None of the values below was calculated or measured; each is a machine-learned estimate of what the named method would yield. Some random noise has been added.

The table lists the ML-predicted HSE association energy (neutral pair from neutral constituents, energy cost of separating the pair) for C on Ge's site next to W on Ge's site in zinc-blende SiGe (F-43m, an ordered alloy) as 0.2 eV.
With the ML-predicted HSE functional, the association energy (neutral pair from neutral constituents, isolated defects minus complex) for the palladium–sulfur complex (Pd_i–S_i) in Ge works out to 0.9 eV.
The ML-predicted HSE number for the capture energy (drop in energy on adding one neutral interstitial to the neutral cluster) of the GaV complex in Ge (germanium) after capturing interstitial Pt is 4.2 eV.
For the O_i defect trapped by a dopant-vacancy complex of composition GaV in α-Ge, the trapping energy (energy released when the neutral cluster binds one more neutral interstitial) at the ML-predicted HSE level of theory is 2.14 eV.
Note that the ML-predicted HSE complex binding energy (neutral pair from neutral constituents, energy released on pairing) for a Ta–Sr defect pair (Ta<sub>Ge</sub>–Sr<sub>Si</sub>) in zinc-blende SiGe (ordered alloy) is about 3.1 eV.
Our ML-predicted HSE estimate of the binding energy (positive if they attract) (between neutral defects) for a pair made of a substitutional Fe impurity at the Si site and Al at an interstitial site in zinc blende SiGe (an ordered alloy) is 2.9 eV.
Next is the complex formed by Fe at an interstitial site and a Pt-for-Ge substitution in zinc-blende Si0.5Ge0.5 (chemically ordered alloy), where ML-predicted HSE puts the association energy (> 0 is attractive) for neutral defects at about 1.6 eV.
If you need the stepwise interstitial binding energy for the Li interstitial trapped by the dopant-decorated vacancy Sn2V in diamond-cubic Ge (remark: all defects neutral), ML-predicted HSE gives 0.9 eV.
Next is a Zn interstitial defect neighboring a Hf interstitial defect in diamond-cubic germanium (Fd-3m), where ML-predicted HSE puts the E_b (> 0 is attractive) for neutral defects at 0.9 eV.
As for C on Si's site next to Na on Si's site in diamond cubic Si (Fd-3m), the Eb (positive = bound) for neutral defects with ML-predicted HSE comes out at 1.4 eV.
Q: What is the ML-predicted HSE binding energy (positive if they attract) (between neutral defects) for the S-Au pair (Sᵢ–Au_Ge) in germanium (Ge)? A: about 0.8 eV.
ML-predicted HSE binding energy of the complex for neutral defects (energy released on pairing) for the Sc_Si–Be_Si complex in diamond cubic silicon (#227): 1.9 eV.
ML-predicted HSE attachment energy (one extra neutral interstitial joining a neutral cluster, positive if bound) for the defect in Ge made by adding the Mo_i defect to a single Te4V defect: 0.9 eV.
